ML-DFT-r2SCAN predicts that Li$_{7}$GeBi$_{3}$S$_{10}$ (space group P1) has a static permittivity of 22.0. ML-DFT-r2SCAN predicts that K3PO2(SeO4)2 (space group P21) has a static permittivity of 5.68. ML-r2SCAN and r2SCAN+rVV10 gives arsenic trisulfide (space group Pnma) a static permittivity of 73. ML-r2SCAN+rVV10 predicts that AgCu$_{3}$P$_{8}$ (space group P1) has a static permittivity of 14.6.